Machine-learning estimates, not calculations

formula, theory, remark, work per unit area to separate the interface into two free surfaces [J m⁻²]
fcc Ac(110) on a monoclinic Ga2Se3(010) substrate, ML-r2SCAN+rVV10, this method failed a lab check: work of separation, 2.5
hexagonal Ru7B3(11-20) on a tetragonal ZnF2(100) substrate, ML-r2SCAN+rVV10, this method failed a lab check: work of separation, 1.1